Estimated by a model fitted to DFT

1. 4H-carborundum (P63mc), hydrogen–gallium defect pair (H_i–Ga_C): surrogate HSE06 (remark: shallow levels aren't counted) (+/0) thermodynamic transition level above the valence band edge 0.55 eV